Machine-learning estimates, not calculations

Task: estimate the ML-HSE06 result for a pair made of the vanadium interstitial and Si-site Ti in 3C-carborundum.
Answer: E_bind (Ti_Si⁰ + vanadium_i²⁺ ⇌ (Ti_Si-vanadium_i)²⁺, energy cost of separating the pair) 0.54 eV

Q: What does ML-HSE06 give for As on O's site next to Ga on Zr's site in monoclinic ZrO2?
A: The pair binding energy at total charge +2 is 2.62 eV.